Q: What does ML-r2SCAN give for the (10-13) surface of CaCuSb (P63/mmc)?
A: The surface energy is 0.85 J/m².

Q: What does ML-r2SCAN+rVV10 give for orthorhombic Br₅K₂MoNO (Pnma)?
A: The hole mass is 3.5 m_e.

Q: What does ML-r2SCAN+rVV10 give for a film of NdS (100) [Fm-3m] on BaZnF₄ (110) [Cmc2₁], coincidence cell 2 (remark: this method failed a lab check)?
A: The work of separation is 1.08 J/m².

Q: What does ML-r2SCAN give for Si₀.₈₅Ta₀.₁₅O₂.₀₇₅ glass (remark: a learned potential made the glass)?
A: The formation energy is -2.93 eV/atom.

Q: What does ML-r2SCAN give for orthorhombic AlCr₅ (Cmmm)?
A: The shear modulus is 114 GPa.

Q: What does ML-r2SCAN give for a neutral O vacancy in Zn2PbO4 (C2/m) (O-rich)?
A: The formation energy is 1.97 eV.

Q: What does ML-r2SCAN+D3 give for As₁₇Sb₂₉Si₉Te₄₅ glass (remark: a learned potential made the glass)?
A: The predicted gap without tail states is 1.05 eV.

Task: estimate the ML-r2SCAN result for the monoclinic Dy₂Er₃S₇(20-1) surface (C2/m).
Answer: work function 4.09 eV

Task: estimate the ML-r2SCAN result for a dilute Pd solute in fcc Cu.
Answer: heat of solution from its element -0.33 eV

Task: estimate the ML-r2SCAN result for a Fe₃W electrode on amorphous Al₂O₃ (remark: a learned potential made the glass; this method failed a lab check).
Answer: effective work function 4.31 eV

Q: What does ML-r2SCAN+rVV10 give for Pnma Sb2Se3(100) on Fm-3m ZrO2(111) (remark: this method failed a lab check)?
A: The work of separation is 0.33 J/m².

Task: estimate the ML-r2SCAN+rVV10 result for orthorhombic OSn (Pmn2₁) (at 300 K).
Answer: isotopically pure lattice thermal conductivity 11.3 W/(m K)

Task: estimate the ML-r2SCAN+rVV10 with HSE06 band edges result for Hᵢ in monoclinic O₈P₂W (C2/m) (remark: further charges may be stable).
Answer: transition level above valence band (+1/0) 2.63 eV

Q: What does ML-r2SCAN+rVV10 give for Cmcm NbB(001) on Pnma YScO3(001) (remark: this method failed a lab check)?
A: The work of separation is 2.40 J/m².

Q: What does ML-r2SCAN+rVV10 give for a film of Pt₂Ge₃ (100) [Pnma] on Si (111) [Fd-3m], coincidence cell 2 (remark: this method failed a lab check)?
A: The work of separation is 2.80 J/m².

Q: What does ML-r2SCAN give for SiO₂/HfO₂ (amorphous, oxide dipole layer with Ga/Sr = 75/25) (remark: a learned potential made the glass; this method failed a lab check; the HfO2 is largely crystalline)?
A: The threshold shift is -0.316 V.

Task: estimate the ML-r2SCAN+U result for rhombohedral CoKO₂ (R-3m).
Answer: electron effective mass 1.28 electron masses

Task: estimate the ML-r2SCAN result for orthorhombic AuCa₃Sn₃ (Imm2).
Answer: shear modulus 23.1 GPa

Task: estimate the ML-r2SCAN result for K6ZnNiF12 (Ia-3).
Answer: shear modulus 15.8 GPa

Q: What does ML-r2SCAN give for sylvanite (AgAuTe₄)?
A: The plasma frequency is 0.57 eV.

Task: estimate the ML-r2SCAN result for trigonal Sc₂Zr₇ (P-31m).
Answer: formation energy 0.06 eV per atom

Q: What does ML-r2SCAN give for an InBa electrode on amorphous ZrO₂ (remark: a learned potential made the glass)?
A: The unrelaxed work of separation is 2.11 J/m².

Q: What does ML-r2SCAN+rVV10 give for hexagonal AlLa₃MgSe₇ (P6₃)?
A: The bulk modulus is 53 GPa.

Task: estimate the ML-r2SCAN result for Si₀.₅₃Y₀.₂₅Al₀.₂₂O₁.₇₆₅ glass (remark: a learned potential made the glass).
Answer: static dielectric constant 7.9

Q: What does ML-DD-RSH-CAM give for V_{S} in orthorhombic S₃Sb₂Se₉Sn₃Zn₆ (Imm2) (remark: further charges may be stable)?
A: The transition level above valence band (0/-1) is 1.15 eV.

Q: What does ML-r2SCAN give for BiMo6Te6I (R-3)?
A: The predicted band gap is 0.00 eV.

Task: estimate the ML-r2SCAN result for the monoclinic AlBC₄Hf₆(021) surface (Pm).
Answer: work function 3.76 eV

Task: estimate the ML-r2SCAN+U result for LiCo2VO6 (Cmc21).
Answer: hole mass 7.0 m_e

Q: What does ML-r2SCAN give for hexagonal As₂CuPdSr₂ (P-6m2)?
A: The formation energy is -1.01 eV per atom.

Task: estimate the ML-r2SCAN+rVV10 result for Sr5CaY6Ti3Te21 (R3).
Answer: shear modulus 16.1 GPa

Q: What does ML-r2SCAN give for a crystalline Ni₃W electrode on amorphous Al₂O₃ (remark: a learned potential made the glass)?
A: The unrelaxed work of separation is 2.03 J/m².

Task: estimate the ML-r2SCAN+rVV10 result for a film of Ti₃InN (100) [Pm-3m] on TiH₂ (101) [I4/mmm] (remark: this method failed a lab check).
Answer: work of separation 3.02 J/m²